# Values estimated by a neural network for real and hypothetical materials

formula	space group	case	theory	remark	result
film of a-Ho2O3 on GaN	-	-	ML-r²SCAN with hybrid band edges	a learned potential made the glass; this method failed a lab check; 4f levels left out	electron barrier 1.23 eV
Ta17.8Nb11Zr1.9La1.6O46.7N21 glass	-	-	ML-r²SCAN with HSE06's shift	a learned potential made the glass; this method failed a lab check	predicted Tauc gap 3.32 eV
Pd3AuTe6	R3, No. 146	-	ML-r²SCAN+rVV10	-	formation energy -0.21 eV/atom
Al-Hf-Si-O glass (cation ratio Al:Hf:Si = 51:36:13)	-	-	ML-r²SCAN+rVV10	a learned potential made the glass	density 5.69 g/cm³
YTaCo2Sb2	Pmn21	-	ML-r²SCAN	-	shear modulus 80 GPa
Ba3SrCo4O12	Pm, No. 6	evaluated at temperature T = 300 K	ML-r²SCAN	-	isotopically pure lattice thermal conductivity 6.5 W/(m K)
single-layer α-In2Se3 (octahedral In down) on an Os(10-10) electrode	-	-	ML-r²SCAN+rVV10 with HSE06 band edges	this method failed a lab check	electron barrier 0.01 eV
Ra3BeTa2O9	P-3m1, No. 164	(01-12) slab	ML-RPBE	-	adsorption energy of CO by RPBE -0.25 eV
(Si0.78Ti0.22)O2 glass	-	-	ML-r²SCAN with HSE06's shift	a learned potential made the glass; this method failed a lab check	predicted Tauc gap 4.97 eV
YMnAgTe3	P2_1/m, No. 11	evaluated at temperature T = 300 K	ML-r²SCAN+rVV10	-	isotopically pure lattice thermal conductivity 0.84 W/(m K)
CdInBiTe	R3m, No. 160	-	ML-r²SCAN+rVV10	without LO-TO splitting	highest zone-center phonon frequency 161 cm-1
LaYGa4Co2W	R3m	-	ML-GGA-PBEsol	-	phonon-limited resistivity at 300 K 73 μΩ cm
CsFeMo2O8	P-3, No. 147	-	ML-r²SCAN+U and HSE06	-	electronic permittivity 3.19
(Ga0.79Bi0.21)2O3 glass	-	-	ML-r²SCAN+rVV10	a learned potential made the glass	Young's modulus 85 GPa
Zr2Pt2GaSb	I-42d, No. 122	N(Sb) defect	ML-DD-RSH-CAM	further charges may be stable	transition level above valence band (0/-1) 0.58 eV
LuHgY	P63mc	-	ML-GGA-PBEsol	-	bulk modulus 66 GPa